Machine-learning estimates, not calculations

According to estimated hybrid DFT (HSE06), F incorporated on the O sublattice adjacent to S incorporated on the O sublattice (F$_\text{O}$–S$_\text{O}$) in argutite (GeO$_{2}$) has a pair binding energy for F$_\text{O}^{+}$ + S$_\text{O}^{2+}$ -> (F$_\text{O}$–S$_\text{O}$)$^{3+}$ (positive means attraction) of -0.31 eV. At the ML-estimated hybrid DFT (HSE06) level, Sr incorporated on the Ga sublattice adjacent to the H interstitial (Sr$_\text{Ga}$–H$_\text{i}$) in GaP shows a pair binding energy for neutral pair from neutral constituents (positive means attraction) of 2.53 eV. At the surrogate hybrid DFT (HSE06) level, In incorporated on the W sublattice adjacent to Zn incorporated on the W sublattice (In$_\text{W}$–Zn$_\text{W}$) in tungstenite (WS$_{2}$) [P6$_{3}$/mmc] shows a pair binding energy for In$_\text{W}^{-}$ + Zn$_\text{W}^{0}$ + h⁺ -> (In$_\text{W}$–Zn$_\text{W}$)$^{0}$ (positive means attraction) of 0.41 eV. According to ML-predicted hybrid DFT (HSE06), the Be interstitial adjacent to the vanadium interstitial in monoclinic HfO$_{2}$ [P2$_{1}$/c] has a pair binding energy for E$_{F}$ at midgap (positive means attraction) of -0.58 eV. At the surrogate hybrid DFT (HSE06) level, Ti incorporated on the Sn sublattice adjacent to the C interstitial (Ti$_\text{Sn}$–C$_\text{i}$) in rutile SnO$_{2}$ [P4$_{2}$/mnm] shows a pair binding energy for Ti$_\text{Sn}^{0}$ + C$_\text{i}^{2+}$ -> (Ti$_\text{Sn}$–C$_\text{i}$)$^{2+}$ (positive means attraction) of 0.86 eV. At the surrogate hybrid DFT (HSE06) level, Ni incorporated on the La sublattice adjacent to Y incorporated on the La sublattice (Ni$_\text{La}$–Y$_\text{La}$) in A-La$_{2}$O$_{3}$ shows a pair binding energy for Ni$_\text{La}^{+}$ + Y$_\text{La}^{0}$ -> (Ni$_\text{La}$–Y$_\text{La}$)$^{+}$ (positive means attraction) of 0.17 eV. At the estimated hybrid DFT (HSE06) level, Mg incorporated on the W sublattice adjacent to P incorporated on the Se sublattice (Mg$_\text{W}$–P$_\text{Se}$) in 2H-WSe$_{2}$ shows a pair binding energy for Mg$_\text{W}^{2-}$ + P$_\text{Se}^{-}$ -> (Mg$_\text{W}$–P$_\text{Se}$)$^{3-}$ (positive means attraction) of -0.86 eV. At the ML-hybrid DFT (HSE06) level, In incorporated on the Ge sublattice adjacent to a missing Si atom (In$_\text{Ge}$–v$_\text{Si}$) in zinc blende SiGe (ordered alloy phase) shows a pair binding energy for In$_\text{Ge}^{-}$ + v$_\text{Si}^{0}$ -> (In$_\text{Ge}$–v$_\text{Si}$)$^{-}$ (positive means attraction) of 1.06 eV. At the ML-hybrid DFT (HSE06) level, Cl incorporated on the C sublattice adjacent to the Mn interstitial (Cl$_\text{C}$–Mn$_\text{i}$) in 4H-SiC [P6$_{3}$mc] shows a pair binding energy for Cl$_\text{C}^{0}$ + Mn$_\text{i}^{0}$ -> (Cl$_\text{C}$–Mn$_\text{i}$)$^{0}$ (positive means attraction) of 1.48 eV. According to ML-predicted hybrid DFT (HSE06), Zr on Sr's site next to interstitial Li in tetragonal SrTiO3 [I4/mcm] has a pair binding energy for Fermi level at the host's own trapped hole's level (positive means attraction) of 0.13 eV. According to estimated hybrid DFT (HSE06), As on Al's site next to Ba on Al's site in θ-Al2O3 [C2/m] has a pair binding energy for neutral pair from neutral constituents (positive means attraction) of 2.56 eV. According to surrogate hybrid DFT (HSE06), C on B's site next to interstitial F in BN [F-43m] has a pair binding energy for C$_\text{B}^{+}$ + F$_\text{i}^{0}$ -> (C$_\text{B}$–F$_\text{i}$)$^{+}$ (positive means attraction) of 0.57 eV. At the surrogate hybrid DFT (HSE06) level, Ta incorporated on the Hf sublattice adjacent to Ta incorporated on the Hf sublattice (Ta$_\text{Hf}$–Ta$_\text{Hf}$) in HfZrO$_{4}$ [Pc] (ordered alloy phase) shows a pair binding energy for Ta$_\text{Hf}^{3-}$ + Ta$_\text{Hf}^{-}$ -> (Ta$_\text{Hf}$–Ta$_\text{Hf}$)$^{4-}$ (positive means attraction) of 0.14 eV. According to estimated hybrid DFT (HSE06), As incorporated on the N sublattice adjacent to Fe incorporated on the Al sublattice (As$_\text{N}$–Fe$_\text{Al}$) in AlN has a pair binding energy for neutral pair from neutral constituents (positive means attraction) of 0.54 eV. At the ML-hybrid DFT (HSE06) level, F incorporated on the O sublattice adjacent to the Cl interstitial (F$_\text{O}$–Cl$_\text{i}$) in MgO shows a pair binding energy for F$_\text{O}^{+}$ + Cl$_\text{i}^{+}$ -> (F$_\text{O}$–Cl$_\text{i}$)$^{2+}$ (positive means attraction) of -0.21 eV. At the surrogate hybrid DFT (HSE06) level, P incorporated on the O sublattice adjacent to a missing O atom (P$_\text{O}$–v$_\text{O}$) in beta-Ga$_{2}$O$_{3}$ shows a pair binding energy for P$_\text{O}^{-}$ + v$_\text{O}^{0}$ -> (P$_\text{O}$–v$_\text{O}$)$^{-}$ (positive means attraction) of 0.41 eV.